C₄H₈F₂O₆Pb₂Te₂ (C2/c, no. 15) by ML-r2SCAN+rVV10 -> CBM effective mass 1.86 m_0
Cs6BaBr8 (R-3) by ML-r2SCAN+rVV10 -> CBM effective mass 0.42 m_0
BaCuV₂O₇ (P2/c, no. 13) by ML-DFT-r2SCAN -> CBM effective mass 15.5 m_0
PtVO₄ (Cmmm, no. 65) by ML-r2SCAN+U -> CBM effective mass 1.23 m_0
C₁₁H₁₄ClNO (P1̄, no. 2) by ML-r2SCAN+rVV10 -> CBM effective mass 6.1 m_0
Mg₂MnTaS₆ (P1, no. 1) by ML-r2SCAN+U -> CBM effective mass 1.14 m_0
YGa₁₁N₁₂ (P3m1, no. 156) by ML-HSE06 with spin-orbit coupling where it matters, over all directions -> CBM effective mass 0.213 m_0
Cs12K2RbNa3Sb6 (P1) by ML-r2SCAN+rVV10 -> CBM effective mass 0.258 m_0